{"compound": "AuMnMg₆", "space_group": "I4/mmm, tetragonal", "method": "ML-r2SCAN meta-GGA", "SOC-corrected formation energy [eV atom⁻¹]": -0.11}